Rough figures, taken from calculations and perturbed at random.

Property: hole barrier from the lower sheet into the upper; system: ZrS2 on PtSeTe (remark: unreliable, as it has next to no gap; this method failed a lab check: barrier for holes); approximate r2SCAN+rVV10 with HSE06 band edges value: 1.6 eV.
The approximate r2SCAN with HSE06 band edges result for the hole barrier of Ge(001) with a Pt3Ga overlayer (remark: this method failed its lab check) is 0.1 eV.
The approximate DFT (r2SCAN) functional places the migration barrier (along [0 0 1]) for Pt migration by the interstitial mechanism in GeO2 (P3121, α-quartz, charge +2) at 0.4 eV.
In the approximate DFT (r2SCAN) description of interstitial In diffusion in fluorite-type CaF2 (Fm-3m, no. 225, q=+1) (remark: r2SCAN's barrier changed by -0.34 eV from the smaller supercell to the larger, so it may not be converged in the cell's size), the migration barrier (in all three dimensions) is 1.69 eV.
Q: What is the approximate hybrid DFT (HSE06) migration barrier (in all three dimensions) for the N–vacancy pair moving on the O sublattice in bixbyite Y2O3 (Ia-3, no. 206, q=+1)? A: 1.7 eV.
With the approximate DFT (r2SCAN) functional, the segregation energy at the deepest site for Bi solute in Mo at 450 K works out to about -1.85 eV.
System: Se in place of Ge or Si at the interface of Si on Si0.75Ge0.25(001) (1.66×10¹⁴ per cm²) (remark: the alloy is an ordered stand-in); functional: approximate DFT (r2SCAN); segregation energy (from the interior of Si): 0.01 eV.
[approximate hybrid DFT (HSE06)] The metastable transition level below conduction band (+4/+3) for C on O's site next to Y on Hf's site in HfZrO4 (Pc, an ordered alloy) (remark: the host may rearrange around C_O–Y_Hf(+3)) is 3.58 eV.
For the InxAl1−xSb (x = 0.1875)/In0.75Al0.25As0.0625Sb0.9375 heterojunction, pseudomorphic on InAs0.375Sb0.625(110), we find the approximate HSE06 + spin-orbit coupling electron barrier from the first layer into the second to be about -0.65 eV.
Method: approximate hybrid DFT (HSE06); property: metastable transition level above valence band (+1/0); structure: O on P's site next to Si on In's site in zinc-blende InP (F-43m); value: 0.21 eV.
The table lists the approximate hybrid DFT (HSE06) binding energy (positive if they attract) (between neutral defects) for F on O's site next to interstitial O in HfO2 (Pca21) (remark: the host may rearrange around F_O–O_i(0)) as 3.6 eV.
The approximate DFT (r2SCAN) migration barrier (in all three dimensions) for the N–vacancy pair moving on the C sublattice in rock-salt TaC (Fm-3m, no. 225) is about 3.24 eV.
The entry for a substitutional Sn impurity adjacent to a substitutional Ge impurity in cubic diamond (C) (remark: Ge_C–Sn_C(0) may not be converged) records the approximate DFT (r2SCAN) lowest energy found relative to the nearest pair (charge 0, 2.52 Å apart) as -3.8 eV.
Here the binding energy (positive if they attract) (between neutral defects) for a substitutional Mg impurity adjacent to a substitutional Ge impurity in cubic diamond (C) is given by approximate hybrid DFT (HSE06) as about 2.50 eV.
Note on a C-on-Si antisite adjacent to a C-on-Si antisite in 3C-SiC: binding energy (positive if they attract) (between neutral defects) with approximate hybrid DFT (HSE06) is -0.21 eV.
